Estimates, from a fitted model

Columns: ML-estimated fundamental gap [eV]; ML-estimated volume per atom [Å³]
Tb2Ce2Nd6O15 2.66, 15.55
rhombohedral NaTbO2 [R-3m] 5.64, 14.03
Bi2S0.22O2.78 2.63, 17.26
Cd0.1Zn0.9S [P63mc] 3.40, 20.3
NaBiAg2Cl6 2.75, 25.5
Si0.2Te0.3Sn0.8Se0.7 0.81, 28.0
NbCu3Se1.1S2.9 2.37, 20.8
RbAg5O3 1.65, 18.82
RbDy0.95Y0.05ZnTe3 1.72, 34.0
Ba0.4Ca0.3Sr0.3MoO4 4.21, 14.81
Co0.15Ni0.85PS3 1.59, 18.84
Pt0.96Hf0.04O2 1.57, 11.01
Sn0.9In0.1Bi2Te4 0.24, 32.8
Ba2Sm0.4Tb0.6InTe5 1.30, 35.6
GaO3Si 5.93, 12.02
Ce4GaSbTe9 0.64, 32.0
Ag3As0.8Sb0.2S3 2.02, 21.3
BiFe0.92Ni0.08O3 2.26, 12.97
Gd0.42Bi13.58WO24 3.14, 15.98
Hg3Zn0.04Cd0.96Te4 0.14, 33.7
monoclinic Cu2Sn0.19Si0.81S3 [Cc] 1.94, 18.22
Co2As4Pb3O16 2.90, 13.73
monoclinic La0.68Bi1.32S3 [C2/m] 1.09, 25.1
Ba0.4Sr0.6FBiS2 1.05, 23.6